Estimates for ideal, clean interfaces

| formula | method | remark | ideal work of separation [J m⁻²] |
|---|---|---|---|
| P4/nmm CuMnAs(001) on P2/c YTaO4(001) | estimated r2SCAN+rVV10 | this method failed a lab check: work of separation | 1.4 |
| Pt (001) in contact with TiSi-terminated Ti5Si3 (0001) | estimated r2SCAN+rVV10 | this method has passed no lab check, and failed one on pairs that react | 5 |
| film of LaSn3 (100) (Pm-3m) on Mo3Ge (100) (Pm-3n) | estimated r2SCAN+rVV10 | - | 3.5 |
| film of Mo3B2 (110) (P4/mbm) on KHoS2 (10-14) (R-3m) | estimated r2SCAN+rVV10 | this method failed a lab check: work of separation | 1.8 |